Key facts about CuO16S6P2
• ML-estimated mean atomic volume: 13.4 Å³ per atom
OK so Rb₃B₆PO₁₃ has an ML-estimated volume per atom of 13.1 Å³.
Similarly, the ML-estimated volume per atom of Ba₃TbSb₂Se₉ is 29.7 Å³/atom.
ML-estimated volume per atom of K₂SrV₂CoSe₈ is 26.9 Å³ at RT.
Typical value at room temperature, ML-estimated volume per atom of Tb₄HfBr₆: 28.7 Å³/atom